Crystal & Functional & Remark & Interface separation energy [J m-2] \\
\hline
P63/mmc MoTe2(0001) on I41/amd TiO2(101) & ML-r2SCAN+rVV10 & this method failed a lab check & 0.31 \\
Zr(10$\bar{1}$1) [P6$_3$/mmc]/MgCl$_2$(0001) [P$\bar{3}$m1] interface & ML-r2SCAN+rVV10 & this method failed a lab check & 0.31 \\
CuBr(110) [F$\bar{4}$3m]/BN(0001) [P6$_3$/mmc] interface & ML-r2SCAN+rVV10 & this method failed a lab check & 0.22 \\
Ni$_3$S$_2$(01$\bar{1}$2) [R32]/PdHg(110) [P4/mmm] interface & ML-r2SCAN+rVV10 & this method failed a lab check & 1.67 \\
AuZn(110) [Pm$\bar{3}$m]/MoSe$_2$(0001) [P6$_3$/mmc] interface, coincidence cell 2 & ML-r2SCAN+rVV10 & this method failed a lab check & 0.52 \\
Ni$_3$P(110) [I$\bar{4}$]/CdSe(11$\bar{2}$0) [P6$_3$mc] interface & ML-r2SCAN+rVV10 & this method failed a lab check & 1.02 \\
TaP(001) [I4$_1$md]/ZnGeO$_3$(0001) [R$\bar{3}$] interface & ML-r2SCAN+rVV10 & this method failed a lab check & 2.27 \\
Fm-3m SrS(100) on Cmc21 MoP2(010) & ML-r2SCAN+rVV10 & this method failed a lab check & 0.46 \\
Nb$_3$Pt(110) [Pm$\bar{3}$n]/Ca$_3$BiN(100) [Pm$\bar{3}$m] interface & ML-r2SCAN+rVV10 & this method failed a lab check & 2.47 \\
CaO$_2$(001) [I4/mmm]/HfZrO$_4$(001) [P2$_1$] [ferroelectric hafnia (100)] interface & ML-r2SCAN+rVV10 & this method failed a lab check & 1.01 \\
KNdS$_2$(10$\bar{1}$4) [R$\bar{3}$m]/BAs(110) [F$\bar{4}$3m] interface, coincidence cell 2 & ML-r2SCAN+rVV10 & this method failed a lab check & 0.41 \\
CuCrO$_2$(01$\bar{1}$2) [R$\bar{3}$m]/YCu$_5$(0001) [P6/mmm] interface & ML-r2SCAN+rVV10 & this method failed a lab check & 2.06 \\
K$_2$Se$_3$(010) [Cmc2$_1$]/BaCO$_3$(101) [Pnma] interface, coincidence cell 2 & ML-r2SCAN+rVV10 & this method failed a lab check & 0.49 \\
C2/c V2Se9(110) on R-3c Al2O3(01-12) & ML-r2SCAN+rVV10 & this method failed a lab check & 0.46 \\
F-43m NiMnSb(100) on Fm-3m NaF(100), fit 2 & ML-r2SCAN+rVV10 & this method failed a lab check & 0.52 \\
Ga(111) [Cmce]/SrTiO$_3$(100) [Pm$\bar{3}$m] interface, coincidence cell 3 & ML-r2SCAN+rVV10 & this method failed a lab check & 1.02 \\
Re(10$\bar{1}$0) [P6$_3$/mmc]/CaGa$_4$O$_7$(100) [C2/c] interface & ML-r2SCAN+rVV10 & this method failed a lab check & 2.66 \\
AlInP$_2$(100) [P$\bar{4}$m2] [zincblende (110)]/NiSb(10$\bar{1}$1) [P6$_3$/mmc] interface & ML-r2SCAN+rVV10 & this method failed a lab check & 1.84 \\
I-4 Ni3P(100) on Pnma SnS(100) & ML-r2SCAN+rVV10 & this method failed a lab check & 1.42 \\
Li(110) [Im$\bar{3}$m]/MoTe$_2$(0001) [P6$_3$/mmc] interface & ML-r2SCAN+rVV10 & this method failed a lab check & 0.75 \\
Y$_2$O$_3$(110) [Ia$\bar{3}$]/Ar(110) [Fm$\bar{3}$m] interface & ML-r2SCAN+rVV10 & this method failed a lab check & 0.16 \\
Ag(111) [Fm$\bar{3}$m]/YTaO$_4$(010) [P2/c] interface & ML-r2SCAN+rVV10 & this method failed a lab check & 0.54 \\
TiB$_2$(10$\bar{1}$2) [P6/mmm]/Cu$_2$O(110) [Pn$\bar{3}$m] interface & ML-r2SCAN+rVV10 & this method failed a lab check & 4.05 \\
NbN(100) [Fm$\bar{3}$m]/PrPt$_2$(111) [Fd$\bar{3}$m] interface & ML-r2SCAN+rVV10 & this method failed a lab check & 2.31 \\